Surrogate-model predictions for known or invented materials (not first-principles results).

1. amorphous As30Sb11Se59: an ML model of a learned potential mass density (ρ) 4.5 g/cm³
2. CrF3 (chromium(III) fluoride) (No. 167), (01-12) face, from the bulk band edges: ML-HSE06 ionization potential 10.7 eV